Values estimated by a neural network for possibly hypothetical materials (not first-principles results).

We ran ML-r²SCAN+rVV10 with HSE06 band edges on I41/amd BaCu2O2(001) on Fm-3m YN(100) and found that its VBO (film − the substrate) is -0.83 eV.

We ran ML-r²SCAN+rVV10 with HSE06 band edges on the BaSe3(100) [P-421m]/CuGaO2(11-20) [R-3m] interface and found that its VBO (film − the substrate) is -0.13 eV.

We ran ML-r²SCAN+rVV10 with HSE06 band edges on Pca21 ZrO2(110) on P63/m Ba4Ta2O9(0001) and found that its VBO (film − the substrate) is -0.17 eV.

We ran ML-r²SCAN+rVV10 with HSE06 band edges on the LaOF(100) [P4/nmm]/ZnTe(100) [F-43m] interface and found that its VBO (film − the substrate) is -3.01 eV.

When the Y2S3(10-1) [P21/m]/ZnS(110) [F-43m] interface is calculated with ML-r²SCAN+rVV10 with HSE06 band edges, the VBO (film − the substrate) is 0.32 eV.

We ran ML-r²SCAN+rVV10 with HSE06 band edges on the GaP(100) [F-43m]/Cu2ZnSiTe4(001) [I-42m] interface and found that its VBO (film − the substrate) is 0.18 eV.

When the PtS(112) [P42/mmc]/GaGeTe(0001) [R-3m] interface, coincidence cell 2 is calculated with ML-r²SCAN+rVV10 with HSE06 band edges, the VBO (film − the substrate) is -0.30 eV.

When the InSe(0001) [P63/mmc]/GeO2(100) [P42/mnm] interface is calculated with ML-r²SCAN+rVV10 with HSE06 band edges, the VBO (film − the substrate) is 3.62 eV.

We ran ML-r²SCAN+rVV10 with HSE06 band edges on the Th2N2Te(101) [I4/mmm]/MoSe2(0001) [P63/mmc] interface and found that its VBO (film − the substrate) is 1.12 eV.

We ran ML-r²SCAN+rVV10 with HSE06 band edges on the Bi2GeO5(100) [Cmc21]/Sr3P2O8(01-12) [R-3m] interface and found that its VBO (film − the substrate) is 0.27 eV.

We ran ML-r²SCAN+rVV10 with HSE06 band edges on the InNbO4(010) [P2/c]/AlInAs2(112) [P-4m2] [zincblende (110)] interface and found that its VBO (film − the substrate) is -3.05 eV.

When the PbSe(110) [Fm-3m]/GeTe(100) [Fm-3m] interface is calculated with ML-r²SCAN+rVV10 with HSE06 band edges, the VBO (film − the substrate) is -0.72 eV.

When the BaTiO3(100) [Amm2]/BaCu2O2(001) [I41/amd] interface is calculated with ML-r²SCAN+rVV10 with HSE06 band edges, the VBO (film − the substrate) is -1.05 eV.

We ran ML-r²SCAN+rVV10 with HSE06 band edges on Pnma YF3(111) on Im-3 IrP3(100) and found that its VBO (film − the substrate) is -5.88 eV.

We ran ML-r²SCAN+rVV10 with HSE06 band edges on the Li2S(110) [Fm-3m]/Cu2O(110) [Pn-3m] interface and found that its VBO (film − the substrate) is -1.20 eV.

We ran ML-r²SCAN+rVV10 with HSE06 band edges on the GaAs(111)B [F-43m]/SrZrN2(10-14) [R-3m] interface and found that its VBO (film − the substrate) is 0.84 eV.

We ran ML-r²SCAN+rVV10 with HSE06 band edges on the MgO(100) [Fm-3m]/RbLuSe2(10-14) [R-3m] interface and found that its VBO (film − the substrate) is -2.00 eV.

When the CaS(100) [Fm-3m]/MoO3(100) [Pnma] interface is calculated with ML-r²SCAN+rVV10 with HSE06 band edges, the VBO (film − the substrate) is 2.71 eV.

We ran ML-r²SCAN+rVV10 with HSE06 band edges on the MoSe2(0001) [P63/mmc]/CuGaS2(110) [I-42d] interface and found that its VBO (film − the substrate) is 0.60 eV.

When the WSe2(0001) [P63/mmc]/AlInN2(010) [Pmc21] [wurtzite (10-10)] interface, coincidence cell 3 is calculated with ML-r²SCAN+rVV10 with HSE06 band edges, the VBO (film − the substrate) is 0.58 eV.

When the CuAlO2(10-10) [P63/mmc]/Na3OCl(100) [Pm-3m] interface is calculated with ML-r²SCAN+rVV10 with HSE06 band edges, the VBO (film − the substrate) is 0.99 eV.

When P-3m1 La2O3(01-11) on I41/amd YPO4(100) is calculated with ML-r²SCAN+rVV10 with HSE06 band edges, the VBO (film − the substrate) is 1.56 eV.

When the InGaN2(010) [Pmc21] [wurtzite (10-10)]/CuBSe2(110) [I-42d] interface is calculated with ML-r²SCAN+rVV10 with HSE06 band edges, the VBO (film − the substrate) is -0.93 eV.

When the Na2Te(111) [Fm-3m]/SrWO4(001) [I41/a] interface is calculated with ML-r²SCAN+rVV10 with HSE06 band edges, the VBO (film − the substrate) is 3.54 eV.

When I41/a ZrGeO4(001) on P63/mmc CuAlO2(10-10) is calculated with ML-r²SCAN+rVV10 with HSE06 band edges, the VBO (film − the substrate) is -2.76 eV.

When Pm-3m KZnF3(100) on Aem2 Bi2TeO5(100) is calculated with ML-r²SCAN+rVV10 with HSE06 band edges, the VBO (film − the substrate) is -1.58 eV.

We ran ML-r²SCAN+rVV10 with HSE06 band edges on the KLaS2(0001) [R-3m]/GeO2(110) [P42/mnm] interface and found that its VBO (film − the substrate) is 3.58 eV.

When Fm-3m NaBr(100) on Fm-3m RbBr(100) is calculated with ML-r²SCAN+rVV10 with HSE06 band edges, the VBO (film − the substrate) is 0.08 eV.

When the Ge2As2Te5(0001) [P-3m1]/GaN(110) [F-43m] interface is calculated with ML-r²SCAN+rVV10 with HSE06 band edges, the VBO (film − the substrate) is 1.26 eV.

When the WO3(001) [P4/nmm]/BN(100) [F-43m] interface, coincidence cell 2 is calculated with ML-r²SCAN+rVV10 with HSE06 band edges, the VBO (film − the substrate) is -1.37 eV.

We ran ML-r²SCAN+rVV10 with HSE06 band edges on the NaF(100) [Fm-3m]/CuInSe2(101) [I-42d] interface and found that its VBO (film − the substrate) is -3.84 eV.

We ran ML-r²SCAN+rVV10 with HSE06 band edges on the CsAu(110) [Pm-3m]/Bi2Te2Se(0001) [R-3m] interface and found that its VBO (film − the substrate) is 1.05 eV.